| Compound | Space group | System | Functional | Impurity solution energy relative to its pure element [eV] |
|---|---|---|---|---|
| Al | - | isolated W solute atom | ML-DFT-r2SCAN | -0.13 |
| Mg | I4̄3m | isolated O solute atom | ML-DFT-r2SCAN | -3.16 |